Estimates, from a fitted model

Columns: ML-estimated band gap [eV]; ML-estimated atomic volume Ω [Å³]; ML-estimated thermal conductivity [W m⁻¹ K⁻¹]
Sb2Pb0.9Ca0.1O6 = 3.61, 14.3, 4.3
Ca1.7Tb0.3CoO4 (calcium terbium cobalt oxide) = 1.18, 12.1, 2.5
AlAs0.85Sb0.15 = 1.83, 24, 21
Tb4AlBiS9 (terbium aluminum bismuth sulfide) = 1.99, 22, 0.77
CsBaCO3F = 6.13, 18.8, 1.0
Li2Ga3PSe8 = 2.61, 24, 1.6
I-42d BaGe0.9Sn0.1As2 = 0.84, 28, 1.7
Na0.03Li0.97FeSi2O6 (C2/c, no. 15) = 2.86, 10.4, 5.9
Mg0.2Sr0.8Se (magnesium strontium selenide) = 3.48, 28, 2.7
B3S4 = 2.98, 19.1, 9
ZnIn2Se3.8Te0.2 = 1.79, 27, 2.3
Rb2ZrF2(SO3)2 = 5.20, 17.0, 1.3
Ba2S6SbSc = 1.79, 25, 0.8
Tm0.06Lu1.94O3 (thulium lutetium oxide) (Ia-3, no. 206) = 5.55, 14.1, 9
AgIn0.4Al0.6Te2 (silver indium aluminum telluride) = 1.62, 31, 0.9
SrMn2.4Sn0.6P4O14 = 4.21, 12.6, 1.6